Surrogate-model predictions for materials that may not exist

Calculations on a SrTi0.5Zr0.5O3/KSb0.75Nb0.25O3 heterostructure, (001) orientation, at the in-plane lattice constant of GdScO3 with an ML model of a dielectric-dependent hybrid + SOC (remark: this method failed a lab check) yield a valence band offset of SrZr0.5Ti0.5O3 with respect to KNb0.25Sb0.75O3 of 0.33 eV. With ML-r2SCAN+rVV10, we obtain for cubic AuZn (100)/cubic BP (100), fit 2 (remark: this method failed a lab check) an interfacial work of separation of 2.68 J/m2. With an ML model of a dielectric-dependent hybrid + SOC, we obtain for a Pb0.5Sr0.5TiO3/Sr0.5Ba0.5TiO3 heterostructure, (001) orientation, at the in-plane lattice constant of KNbO3 (remark: this method failed a lab check) a valence band offset of Sr0.5Pb0.5TiO3 with respect to Ba0.5Sr0.5TiO3 of 0.68 eV. Calculations on RbCr3S5 in C2/m with ML-HSE06 yield a predicted E_gap of 2.15 eV. Calculations on CaPtSb3 in I4mm with ML-PBEsol + SOC yield an intrinsic resistivity at 300 K of 42.8 μΩ·cm. Calculations on the yttrium tin germanide Y2SnGe in P21/m with ML-r²SCAN yield a formation enthalpy of -0.92 eV per atom. Calculations on non-crystalline In2O3-doped SiO2 (7.5 mol% In2O3) with ML-r2SCAN+rVV10 (remark: a learned potential made the glass) yield an elastic modulus of 65 GPa. With ML-r2SCAN+rVV10, we obtain for the TaC (100)–monolayer MoTe2 interface an ideal work of separation (unrelaxed) of 0.81 J/m2. Calculations on the (010) face of TbCAl2 in Cmcm with ML-r²SCAN yield a surface formation energy of 1.46 J/m2. Calculations on the magnesium scandium aluminum selenide MgScAlSe4 in P4122 with ML-GW (G0W0 from r2SCAN) yield a predicted E_gap of 2.32 eV. With ML-r²SCAN, we obtain for Al3V10Ge5Ir4W8 in Cmcm a Drude plasma frequency of 2.47 eV. With ML-r2SCAN+rVV10, we obtain for the nickel niobium sulfide NiNb3S6 in P6322 a shear modulus G of 64 GPa. With ML-r²SCAN, we obtain for Sn5Ge4 in P63mc a formation enthalpy of 0.06 eV per atom. With ML-HSE06 on a learned potential's paths, we obtain for O migration by the vacancy mechanism in BaLuHO2 in P212121 (charge: -2, path: the easiest) a migration barrier of 0.67 eV. With ML-r2SCANh, we obtain for Ba3PbO4 in Pmn21 a static k value of 21.7. With ML-HSEsol, we obtain for VCsTeO6 in Cc a formation enthalpy of -1.80 eV per atom.